Surrogate-model predictions

Formula	Method	Work per unit area to separate the interface into two free surfaces [J m-2]
I41/amd YVO4(100) on P-4m2 HgCdTe2(100) [zincblende (110)]	ML-r2SCAN+rVV10	0.59
cubic TiN(100) grown on L12 HfIr3(110)	ML-r2SCAN+rVV10	3.12